{"compound": "magnesium germanium nitride", "space_group": "No. 33", "system": "In_Ge", "method": "ML-r²SCAN with HSE06 band edges", "remark": "further charges may be stable", "acceptor ionization energy (0/−1) [eV]": 0.92}
{"compound": "Ba3AgCr4P8O32", "space_group": "No. 1", "method": "ML-HSE06", "predicted bandgap energy [eV]": 1.02}